F4O3TaV (P-1) was studied in ML-r2SCAN meta-GGA, where its formation enthalpy equals -3.08 eV/atom.
InSbSe3 (Fdd2) was studied in ML-r2SCAN+rVV10, where its rigidity modulus equals 14.6 GPa.
the InxGa1−xP (x = 0.4375)/CdSe1−xTex (x = 0.0625) heterojunction grown on GaAs0.0625Sb0.9375(001) was studied in ML-HSE06+SOC (remark: this method failed a lab check), where its valence band offset Ev(In0.4375Ga0.5625P) − Ev(CdSe0.9375Te0.0625) equals 0.54 eV.
amorphous SiO2/HfO2 with an oxide layer of 75% P and 25% C was studied in ML-r2SCAN meta-GGA (remark: a learned potential made the glass; this method failed a lab check; the HfO2 is largely crystalline), where its gate threshold voltage shift equals -0.558 V.
CoZnZr2 (Amm2) was studied in ML-r2SCAN meta-GGA, where its bulk modulus equals 114 GPa.
the single-layer SnS/NbS2 interface was studied in ML-r2SCAN+rVV10, where its rigid work of separation equals 0.49 J/m^2.
K3O3SV (P21/m) was studied in ML-r2SCAN meta-GGA (remark: without LO-TO splitting), where its highest Γ-point phonon frequency equals 900 1/cm.
Within ML-r2SCAN meta-GGA, the (001) surface of Y4RhZn3 (P4/mmm) is found to have a WF of 3.78 eV.